Predictions of a model fitted to DFT for known or invented materials:

With ML-r2SCAN+rVV10, we obtain for the Os(0001)/anatase-type TiO2(101) interface (remark: this method failed a lab check) an ideal work of separation (W_sep) of 1.16 J/m2.
With ML-r2SCAN+rVV10, we obtain for CuZn(110) on RuO2(101) (rutile structure) (remark: this method failed a lab check) an ideal work of separation (W_sep) of 1.94 J/m2.